Estimates, from a fitted model

# ML-estimated formation enthalpy [eV atom⁻¹]; ML-estimated volume per atom [Å³ per atom]; ML-estimated Young modulus [GPa]; ML-estimated highest zone-centre phonon frequency [cm-1]; ML-estimated melting temperature [K]
FeI | -0.27, 26.3, 30.7, 234, 920
N$_{3}$Pt (I4$_{1}$/a) | 0.64, 11.89, 118, 1696, 810
TbZnH5 | -0.35, 9.31, 98, 1725, 890
AuI$_{4}$Rb | -0.63, 41.0, 14.2, 192, 610
H$_{2}$O$_{2}$Sr | -2.0, 11.96, 48.4, 3942, 1000
CrH$_{5}$ | 0.15, 7.85, 41.6, 2144, 320
BiCd | 0.01, 30.1, 35.5, 110, 450
As$_{2}$Ba$_{4}$MnS$_{2}$ | -1.7, 31.2, 59, 275, 1600
MgAs | -0.59, 21.7, 76, 302, 1300
BrH$_{4}$KO$_{2}$ | -1.3, 14.22, 21.1, 3050, 530
Al7Co2Te3 | -0.40, 19.60, 93, 395, 1200
O$_{13}$Sc$_{2}$Te$_{5}$ | -1.8, 14.59, 79, 824, 1200
Bi$_{3}$Gd$_{5}$ | -0.9, 29.9, 73, 144, 1900
S$_{8}$Sb$_{2}$Sr$_{3}$ (P2$_{1}$/c) | -1.3, 25.6, 46.9, 391, 1200
Ir2TiAl | -0.9, 14.21, 303, 327, 2300
In2Co3P5 | -0.44, 15.44, 172, 399, 1200
AsCsF$_{3}$H$_{2}$O$_{4}$Sc | -2.4, 14.94, 42.4, 1843, 900
O$_{12}$Ru$_{3}$W | -1.1, 14.62, 68, 957, 880
Nd$_{2}$PtS$_{2}$Se$_{3}$ | -1.5, 22.5, 81, 304, 1500
Li6.5Ga0.8Sn1.2 | -0.35, 17.26, 46.9, 396, 960
MnGeO4 | -1.9, 10.03, 237, 787, 1400
CGe | 0.12, 11.92, 368, 772, 2000
Cl$_{2}$Te (Pmmm) | -0.50, 29.8, 21.6, 314, 490
F$_{26}$Pr$_{2}$Zr$_{5}$ | -4.1, 14.50, 79, 659, 1100
LuV | 0.04, 21.0, 84, 180, 1600
La$_{5}$O$_{3}$ | -2.4, 24.5, 65, 315, 1900
Na2SeH2O5 | -1.4, 12.36, 37.3, 2226, 660
CuO$_{4}$Yb$_{2}$ | -2.9, 11.90, 161, 616, 2000
Cs$_{2}$S$_{2}$Sr | -1.7, 36.7, 27.1, 208, 1300
Cl$_{6}$Ga$_{2}$I$_{3}$Sm | -1.5, 33.5, 16.4, 371, 560
GaCo2Pt | -0.32, 12.78, 182, 233, 1400
Cl$_{6}$OsRb$_{2}$ | -1.5, 27.2, 18.3, 348, 750